| Crystal | Symmetry | System | Functional | Remark | Result |
|---|---|---|---|---|---|
| K₀.₅Ag₀.₅Nb₀.₇₅Sb₀.₂₅O₃/KNbO₃ grown on SrHfO₃(001) | - | - | an ML model of a dielectric-dependent hybrid with spin–orbit coupling | this method failed a lab check | conduction band offset Ec(KNbO₃) − Ec(K₀.₅Ag₀.₅Nb₀.₇₅Sb₀.₂₅O₃) -0.09 eV |
| CuTa₄Ge | P4/mcc, tetragonal | - | ML-r²SCAN | - | ΔEf -0.21 eV/atom |
| Sm₂Ge₂O₇ pyrochlore | - | - | ML-r²SCAN | - | G-modulus 113 GPa |
| Hf₅Sn₃/Si(111) interface, with segregated F | - | - | ML-r2SCAN with HSE06 band edges | this method failed a lab check | n-type Schottky barrier height 0.40 eV |
| NiTe₂–ML BiOBr interface | - | - | ML-r2SCAN+rVV10 with HSE06 band edges | this method failed a lab check | n-type Schottky barrier height -0.15 eV |
| NaNb3O8 | Pmmn | - | ML-HSE06 | - | static dielectric constant κ 19.1 |
| Fe₂P/Ga₂AsP(110) interface | - | - | ML-r²SCAN | - | interfacial energy 2.08 J m-2 |
| Ge2Bi5 | P-3m1 | - | ML-r²SCAN | - | bulk modulus B0 34.5 GPa |
| GaZnLiAs₂ | P4̄m2, tetragonal | - | ML-HSEsol | - | static dielectric constant κ 16.1 |
| Rh(111) on top of γ-LiAlO2-type LiAlO₂(100) | - | - | ML-r2SCAN+rVV10 with HSE06 band edges | - | n-type Schottky barrier height 2.71 eV |
| Ta₂PdO₇ | P4₂nm, tetragonal | (210) facet, from the bulk band edges | ML-HSE06 | - | valence band maximum below the vacuum level 8.28 eV |
| Ir(110)–ML BiOCl interface | - | - | ML-r2SCAN+rVV10 with HSE06 band edges | this method failed a lab check | n-type Schottky barrier height -0.23 eV |